Neural-network predictions:

[ML-r²SCAN+rVV10] Al2TeO6 (space group P321), neutral O monovacancy (VO), oxygen-rich environment: E_form = 3.6 eV
[ML-r2SCAN] NbGa2 (space group I41/amd), neutral Ga monovacancy (VGa), gallium-rich environment: E_form = 1.1 eV
[ML-r2SCAN] Zr5TiSn3 (space group I41md), neutral Sn monovacancy (VSn), tin-rich environment: E_form = 3.9 eV
[ML-r2SCAN] LiScPuZn (space group P4mm), neutral Zn vacancy, Zn-rich: E_form = 1.5 eV
[ML-r2SCAN] NaPuWMoO8 (space group I-4), neutral O monovacancy (VO), oxygen-rich environment: E_form = 4.8 eV
[ML-r²SCAN+rVV10] KAgZrS3 (space group P21/m), neutral S monovacancy (VS), sulfur-rich environment: E_form = 1.9 eV
[ML-r2SCAN] Ca6Ir17 (space group P-6m2), neutral Ir monovacancy (VIr), iridium-rich environment: E_form = 0.4 eV
[ML-r²SCAN+U] BaEr2NiO5 (space group Immm), neutral O monovacancy (VO), oxygen-rich environment: E_form = 5.3 eV
[ML-r2SCAN] HfAu3 (space group Cmcm), neutral Au vacancy, Au-rich: E_form = 1.2 eV
[ML-r²SCANh] CsBeVO4 (space group Pnma), neutral O vacancy, O-rich: E_form = 5.5 eV
[ML-r2SCAN] C12H24N2O2 (space group P21/c), neutral H monovacancy (VH), hydrogen-rich environment: E_form = 1.7 eV
[ML-r2SCAN] LaMg (space group Pm-3m), neutral La monovacancy (VLa), lanthanum-rich environment: E_form = 1.8 eV
[ML-r²SCAN+rVV10] Ti4GeSb2Se (space group I-42m), neutral Se monovacancy (VSe), selenium-rich environment: E_form = 4.4 eV
[ML-r2SCAN] ZnCu2O3 (space group Pmmn), neutral O monovacancy (VO), oxygen-rich environment: E_form = 2.7 eV
[ML-r2SCAN] BaSc2S4 (space group Pnma), neutral S monovacancy (VS), sulfur-rich environment: E_form = 4.2 eV
[ML-r²SCAN+rVV10] Hf5ZrN4 (space group P2/m), neutral N vacancy, N-rich: E_form = 3.9 eV
[ML-r2SCAN] Mg2GeO4 (space group Cmc21), neutral O vacancy, O-rich: E_form = 5.2 eV
[ML-r2SCAN] Cu7Pt5 (space group P2), neutral Pt vacancy, Pt-rich: E_form = 1.3 eV
[ML-r2SCAN] CaYGaGeO6 (space group I41/a), neutral Ga monovacancy (VGa), gallium-rich environment: E_form = 9.2 eV
[ML-r2SCAN] NdNiGe (space group Pnma), neutral Ni monovacancy (VNi), nickel-rich environment: E_form = 0.9 eV
[ML-r2SCAN] Ni2GaAu4 (space group Fd-3m), neutral Au monovacancy (VAu), gold-rich environment: E_form = 0.5 eV
[ML-r2SCAN] ZnMnO3 (space group Pm-3m), neutral O vacancy, O-rich: E_form = 2.0 eV
[ML-r2SCAN] ScPd5Te (space group P4/mmm), neutral Pd vacancy, Pd-rich: E_form = 0.8 eV
[ML-r2SCAN] Ce2AlGe6 (space group I4/mmm), neutral Al monovacancy (VAl), aluminum-rich environment: E_form = 0.7 eV
[ML-r2SCAN] BaLaAg4 (space group Pmmm), neutral Ba monovacancy (VBa), barium-rich environment: E_form = 2.5 eV
[ML-r2SCAN] Nb4SnB3 (space group P63/mmc), neutral B monovacancy (VB), boron-rich environment: E_form = 2.2 eV
[ML-r2SCAN] MgPd2Ag10 (space group Fmmm), neutral Ag monovacancy (VAg), silver-rich environment: E_form = 0.8 eV
[ML-r2SCAN] ZrTaGa (space group Fmmm), neutral Zr monovacancy (VZr), zirconium-rich environment: E_form = 3.9 eV
[ML-r²SCAN+rVV10] Ca3AlSb3 (space group Cmce), neutral Al monovacancy (VAl), aluminum-rich environment: E_form = 2.1 eV
[ML-r2SCAN] V8SnPCN (space group P2), neutral N monovacancy (v_N), nitrogen-rich environment: E_form = 3.3 eV
[ML-r²SCAN+rVV10] bismuth monoselenide (space group P-3m1), neutral Bi monovacancy (VBi), bismuth-rich environment: E_form = 1.0 eV
[ML-r2SCAN] MnFe2Sn3 (space group Cmmm), neutral Fe monovacancy (VFe), iron-rich environment: E_form = 0.7 eV